Machine-learning estimates for real and hypothetical materials (not first-principles results).

Calculations on PbSnO3 (lead metastannate) [Cm] with ML-r2SCAN shifted to the HSE06 gap yield an estimated absorption edge offset above E_g of 0.434 eV. Calculations on C7H16ClN3SSn [P-1] with ML-r2SCAN+rVV10 shifted to the HSE06 gap yield an estimated absorption edge offset above E_g of 0.082 eV.